Crystal, Symmetry, Method, Result
Mg6YN2, P4/mmm, ML-DFT (r2SCAN), density of states at the Fermi level 0.234 per eV per atom
Co3BTe, P21/m, ML-DFT (r2SCAN), interband ε_2 at 2 eV 19.4